ML estimates for materials that may not exist (not first-principles results):

Calculations on Rb$_2$KUBr$_6$ (Fm$\bar{3}$m) with ML-r2SCAN+U yield an estimated E$_g$ of 2.3 eV.
With ML-DFT-r2SCAN, we obtain for Zn3MoO5 (P1) an estimated E$_g$ of 0.3 eV.
Calculations on Al$_4$Mo$_2$O$_9$ (C2/m) with ML-r2SCAN+U+rVV10 yield an estimated E$_g$ of 3.6 eV.
With ML-DFT-r2SCAN, we obtain for TlTi$_3$N$_5$ (Pnma) an estimated E$_g$ of 0.8 eV.
Calculations on Ca2Pd4AuGa3 (P-4m2) with ML-DFT-r2SCAN yield an estimated E$_g$ of 0.0 eV.
Calculations on ZrGa$_2$ (Imma) with ML-DFT-r2SCAN yield an estimated E$_g$ of 0.0 eV.
Calculations on La$_3$Tm$_3$Sc$_2$S$_{12}$ (Pcca) with ML-DFT-r2SCAN (remark: 4f levels left out) yield an estimated E$_g$ of 1.6 eV.
Calculations on BaAuScTe$_3$ (P2$_1$/m) with ML-r2SCAN+rVV10 yield an estimated E$_g$ of 0.3 eV.